crystal & symmetry & method & reflectance at 450 nm [%] \\
\hline
orthorhombic SbP$_{3}$ & P2$_{1}$2$_{1}$2 & ML-r2SCAN+rVV10 & 47.4 \\
monoclinic Zn$_{10}$SrBa$_{3}$P$_{8}$ & Cm & ML-r²SCAN & 42.2 \\
Y4SiC2Bi & P-6m2 & ML-r²SCAN & 41.1 \\
hexagonal AlNi$_{6}$Pd & P-6m2 & ML-r²SCAN & 60.8 \\
monoclinic NbTaMg$_{2}$N$_{4}$ & P2/m & ML-r²SCAN & 26.9 \\
hexagonal Pd$_{7}$CrSi$_{4}$ & P-62m & ML-r²SCAN & 48.3 \\
La2CuRh2 & C2/m & ML-r²SCAN & 52.3 \\
tetragonal Zn$_{4}$Rh$_{5}$Pd & P4/mmm & ML-r²SCAN & 55.1 \\
orthorhombic Cu$_{3}$Sr$_{4}$Ge & Pmm2 & ML-r²SCAN & 40.7 \\
rhombohedral SnIn$_{3}$Cu$_{8}$ & R3m & ML-r²SCAN & 69.4 \\
orthorhombic GaAg$_{2}$BaO$_{4}$ & I222 & ML-r²SCAN & 10.9 \\
HfSc2NbFe8 & C2/m & ML-r²SCAN & 54.3 \\
monoclinic W$_{9}$Ga$_{5}$Al$_{6}$Sr$_{8}$Ba$_{12}$ & Pm & ML-r²SCAN & 44.5 \\
tetragonal PtRuGd$_{2}$P$_{2}$O$_{2}$ & P-4m2 & ML-r²SCAN & 37.0 \\
Ti2Fe2Cu2InAl & P-4m2 & ML-r²SCAN & 46.4 \\
AgSb5 & Cmmm & ML-r2SCAN+rVV10 & 82.2 \\